Neural-network predictions for materials that may not exist (not simulated directly).

| formula | theory | ideal work of separation (unrelaxed) [J/m^2] |
|---|---|---|
| α-In2Se3 monolayer (tetrahedral In down)/Sn(101) | ML-r2SCAN+rVV10 | 0.28 |
| GaTe monolayer/HfSiS | ML-r2SCAN+rVV10 | 0.29 |
| monolayer Bi2Te3 on 1T-TaSe2 | ML-r2SCAN+rVV10 | 0.27 |
| monolayer MoS2 on Ni(100) | ML-r2SCAN+rVV10 | 1.78 |
| BiOI monolayer/Ni(100) | ML-r2SCAN+rVV10 | 0.87 |
| MoTe2 monolayer/Pd(111) | ML-r2SCAN+rVV10 | 1.59 |
| MoS2 monolayer/Ru(10-11) | ML-r2SCAN+rVV10 | 1.86 |
| GaSe monolayer/Ta2Se | ML-r2SCAN+rVV10 | 0.28 |
| PdSe2 monolayer/Ni(111) | ML-r2SCAN+rVV10 | 2.60 |
| MoTe2 monolayer/Zn(10-10) | ML-r2SCAN+rVV10 | 0.43 |
| α-In2Se3 monolayer (octahedral In down)/Co(0001) | ML-r2SCAN+rVV10 | 2.21 |
| ZrS3 monolayer/Ti2CCl2 | ML-r2SCAN+rVV10 | 0.28 |
| α-In2Se3 monolayer (octahedral In down)/RuO2(110) | ML-r2SCAN+rVV10 | 0.48 |
| monolayer h-BN on Ga(010) | ML-r2SCAN+rVV10 | 0.22 |
| monolayer BiOCl on PtTe | ML-r2SCAN+rVV10 | 0.23 |
| SnO monolayer/Al(110) | ML-r2SCAN+rVV10 | 0.63 |